Ca3PdN (Pmma)
functional: ML-r2SCAN
plasma frequency: 2.91 eV

BiMn2GaS6 (#11)
functional: ML-r2SCAN
bulk modulus: 37.6 GPa

LiMnPt (#123)
functional: ML-r2SCAN
plasma energy in r2SCAN: 4.00 eV

HgCd3S4 (#215), Cr_{Cd} center
functional: ML-HSE06
remark: further charges may be stable
transition level above valence band (+1/0): 0.80 eV

ZnSc4Hf(AsO4)6 (#12)
functional: ML-r2SCAN
hole mass: 4.7 m_e

(101)-oriented C8H14O4 surface (#1)
functional: an ML model of the study of adsorption in HSE06 (starting from r²SCAN's structures)
adsorption energy of H2O by HSE06: -0.48 eV

Ge2Si5As (#164)
functional: ML-r2SCAN
formation energy: -0.01 eV/atom

glassy Ga3Si12Se85 (at.%)
functional: ML-r²SCAN+D3
remark: a learned potential made the glass
predicted gap without tail states: 1.69 eV

(20-21)-oriented CaPd6Bi4 surface (#187)
functional: ML-RPBE
adsorption energy of C by RPBE: 3.47 eV

AgLaOS (001) with a technetium (0001) overlayer
functional: ML-r²SCAN+rVV10
remark: this method failed a lab check
work of separation: 2.12 J/m²

C20H20N2O8 (#2)
functional: ML-r²SCAN+U and PBEsol+U
static dielectric constant: 4.50

amorphous Zr35Sn26Ag24Zn15 oxide
functional: ML-r²SCAN+rVV10
remark: a learned potential made the glass
formation energy: -2.35 eV/atom